Surrogate-model predictions

Q: What does surrogate r2SCAN+rVV10 give for a film of rhombohedral RbSmS2(10-14) on tetragonal InGaSb2(100) [zincblende (110)]?
A: The ideal work of separation is 0.48 J/m².

Task: estimate the surrogate r2SCAN+rVV10 result for P63/mmc Er(0001) on R-3 SbI3(0001) (remark: this method failed a lab check: work of separation).
Answer: ideal work of separation 2.08 J/m²